Approximate values from a learned model (not calculations)

Crystal & Symmetry & Functional & Predicted band gap E$_g$ [eV] \\
\hline
KZr2(AsO4)3 & R-3c & ML-HSE06 hybrid DFT & 6.3 \\